Machine-learning estimates for possibly hypothetical materials (not simulated directly):

Cr₄Fe₂GeIr₅ (space group I4̄) by ML-r²SCAN -> states at Fermi level with spin-orbit coupling 0.59 per eV per atom
Ta2CGe2 (space group R-3m) by ML-r2SCAN+rVV10 -> states at Fermi level with spin-orbit coupling 0.30 per eV per atom
Y₄Al₈Cu₃Ir₂Pd₃ (space group P6̄2m) by ML-r²SCAN -> states at Fermi level with spin-orbit coupling 0.56 per eV per atom
LaInSnIr (space group Fm3̄m) by ML-r2SCAN+rVV10 -> states at Fermi level with spin-orbit coupling 0.53 per eV per atom
V4TcSbC4Se2 (space group Pnma) by ML-r²SCAN -> states at Fermi level with spin-orbit coupling 0.41 per eV per atom
Ca3La12Ga20Pd (space group Amm2) by ML-r²SCAN -> states at Fermi level with spin-orbit coupling 0.50 per eV per atom
V₃Zn₁₁Fe₅Sn₃As₃₆ (space group Pmmm) by ML-r²SCAN -> states at Fermi level with spin-orbit coupling 0.16 per eV per atom
Sc₄Ta₆AlAsC₄ (space group Cmme) by ML-r²SCAN -> states at Fermi level with spin-orbit coupling 0.48 per eV per atom